Estimates, from a fitted model

# ML-estimated volume per atom [Å³]; ML-estimated formation enthalpy [eV per atom]
BH$_{6}$BrS$_{4}$: 15.55, -0.39
BaDyIn2N5: 15.22, -0.60
NaGaCu$_{2}$: 16.46, -0.07
O$_{4}$PrW: 13.38, -2.92
Si3Sb4: 27.7, 0.06
NaLi$_{5}$Si$_{4}$: 17.00, -0.21
Y2Co4As3: 15.29, -0.77
K2SmAsMoO8: 16.48, -2.40
RbH$_{5}$SBrC$_{3}$O: 14.53, -0.47
ZrPNi: 14.12, -1.21
Na$_{3}$Nb$_{5}$S$_{14}$: 20.9, -1.11
Y3Fe29Si4As10: 13.44, -0.35
ReTb2H5O3: 10.65, -1.67
Sr$_{3}$Mn$_{2}$O$_{8}$: 13.73, -2.50
PPdGa: 15.82, -0.55
Ti$_{0.78}$Hf$_{2.22}$Mn$_{2}$Ga$_{6}$: 15.99, -0.46
KZn2F5 (P4_132): 13.55, -2.75
SrV$_{3}$ON$_{7}$H$_{3}$: 11.72, -0.79
NaLa$_{2.4}$Yb$_{0.6}$SiS$_{7}$: 22.6, -1.98
La2Re2O7: 13.00, -2.71
Au3Pb: 19.21, -0.03
bismuth antimonide (BiSb): 33.1, -0.03
hexagonal La$_{3}$NbSe$_{6}$Br$_{3}$ (P6$_{3}$/m): 27.0, -1.85
Mg23Cu6 (Fm-3m): 20.1, -0.03